Surrogate-model predictions

[surrogate HSE06] cubic BN, C on N's site next to Zn on B's site (remark: shallow levels aren't counted): energy of the -1/-2 transition above the valence band top = 2.83 eV
[estimated HSE06] monoclinic HfO2 [P21/c], substitutional rhenium on the hafnium sublattice next to a H_i interstitial (remark: shallow levels aren't counted): -2/-3 ionization level above the VBM = 5.53 eV
[ML-HSE06] HfZrO4 [Pc], Ag on Zr's site next to Mg on Zr's site, an ordered alloy (remark: shallow levels aren't counted): transition level above valence band (-1/-2) = 1.46 eV
[estimated HSE06] β-Si3N4, nearest-neighbour pair of the Na_i defect and a vacancy left by a missing N atom (remark: shallow levels aren't counted): thermodynamic +2/0 level above the valence band = 1.87 eV
[surrogate HSE06] zinc-blende GaAs [F-43m], substitutional Nb on the Ga sublattice next to a H_i interstitial (remark: shallow levels aren't counted): location of ε(+1/0) above the valence band edge = 0.92 eV
[ML-HSE06] wurtzite ZnO [P63mc], interstitial nitrogen beside interstitial copper (remark: shallow levels aren't counted): transition level for +1/0 relative to the VBM = 1.48 eV
[surrogate HSE06] w-AlN, carbon atom occupying a nitrogen site beside an arsenic atom occupying a nitrogen site (remark: shallow levels aren't counted): 0/-1 thermodynamic level (from VBM) = 2.32 eV
[ML-predicted HSE06] 3C-SiC [F-43m], first-neighbour pair formed by the Hf-on-C substitution and As at a site normally held by C (remark: shallow levels aren't counted): transition level for +3/+2 relative to the VBM = 0.4 eV
[surrogate HSE06] quartz-type GeO2, Mg on Ge's site next to Si on Ge's site (remark: shallow levels aren't counted): transition level for +1/0 relative to the VBM = 0.85 eV
[ML-estimated HSE06] wurtzite GaN, Sn_Ga substitution beside a silicon atom occupying a nitrogen site (remark: shallow levels aren't counted): transition level above valence band (+1/0) = 0.89 eV
[ML-predicted HSE06] β-Ga2O3, Se_O-Zn_Ga complex (remark: shallow levels aren't counted): ε(+3/+1) referenced to the valence band edge = 1.38 eV
[ML-predicted HSE06] bixbyite In2O3, nearest-neighbor pair of a K_i interstitial and interstitial C (remark: shallow levels aren't counted): transition level above valence band (+5/+3) = 1.38 eV